Machine-learning estimates, not calculations

Task: estimate the ML-estimated HSE06 result for one C atom in an interstitial position in the first coordination shell of Si on the Hf sublattice in monoclinic HfO2 (remark: shallow levels aren't counted).
Answer: E(-2/-3) − E_VBM 5.32 eV